Machine-learning estimates, not calculations

We ran estimated hybrid DFT (HSE06) on the Ca–Sn complex (Ca_Ce–Sn_Ce) in ceria (CeO2) and found that its pairing energy for Ca_Ce^+1 + Sn_Ce^0 ⇌ (Ca_Ce-Sn_Ce)^+1 (positive means attraction) is 0.6 eV. We ran ML-hybrid DFT (HSE06) on the Mo–Sr complex (Mo_In–Sr_In) in bixbyite In2O3 and found that its pairing energy for Fermi level at the host's own trapped hole's level (positive means attraction) is 0.59 eV.